## Sn4V3Rh in P4/mmm
ML-r²SCAN results
max. plasma freq.: 2.5 eV